Surrogate-model predictions

Q: What does estimated HSE06 give for an extra, interstitial hydrogen atom beside a cobalt interstitial in germanium?
A: The E_B (neutral) is 1.5 eV.

Q: What does estimated HSE06 give for Be on Si's site next to interstitial N in 4H-SiC?
A: The pair binding energy at total charge -1 is 2.4 eV.

Task: estimate the ML-predicted HSE06 result for Zr occupying one Al site adjacent to Fe substituting for Al in wurtzite AlN (P63mc).
Answer: binding energy (attraction positive) for Fe_Al(-1) + Zr_Al(0) → Fe_Al–Zr_Al(-1) 0.64 eV

Q: What does estimated HSE06 give for the 1NN complex of the Fe interstitial with a single Al vacancy in α-Al2O3?
A: The binding energy of the complex formed via v_Al(-2) + Fe_i(+2) → v_Al–Fe_i(0) is 4.44 eV.

Q: What does ML-predicted HSE06 give for interstitial O directly beside an extra Fe atom between lattice sites in monoclinic HfO2?
A: The energy lowering upon pairing, Fe_i(+3) + O_i(0) → Fe_i–O_i(+3) is 0.32 eV.

Task: estimate the ML-estimated HSE06 result for Nb on Ga's site next to a vacancy of As in CuAu-I ordered InGaAs2 (an ordered alloy).
Answer: energy released by the reaction Nb_Ga(0) + v_As(+1) → Nb_Ga–v_As(+1) 0.46 eV

Task: estimate the surrogate HSE06 result for C on Mg's site next to Cl on O's site in periclase (MgO).
Answer: equilibrium binding energy at mid-gap 0.23 eV

Task: estimate the ML-estimated HSE06 result for Nb substituting for Al directly beside the Sr_Al substitutional defect in rhombohedral LaAlO3.
Answer: pair binding energy at total charge +1 0.44 eV

Task: estimate the ML-estimated HSE06 result for a Sn_Ga substitution beside a Ga_Sb substitution in zinc-blende GaSb.
Answer: binding energy with the Fermi level at the valence band's top 0.57 eV

Task: estimate the estimated HSE06 result for an interstitial In atom as a nearest neighbour of a single Be atom replacing In in zinc-blende InP (F-43m).
Answer: energy lowering upon pairing, Be_In(-1) + In_i(+3) → Be_In–In_i(+2) 1.83 eV

Task: estimate the ML-predicted HSE06 result for the F interstitial adjacent to an interstitial N atom in monoclinic ZrO2.
Answer: binding energy when E_F lies at the conduction band's bottom -0.08 eV

Task: estimate the surrogate HSE06 result for the 1NN complex of Zn occupying one Ga site with Y at a site normally held by Ga in zinc-blende GaP (F-43m).
Answer: association energy for Y_Ga(0) + Zn_Ga(-1) → Y_Ga–Zn_Ga(-1) 0.04 eV